Y2Si(PO4)2(P2O7) (P21212) by ML-r2SCAN → effective mass of a hole (m*$_{h}$) 8.8 m0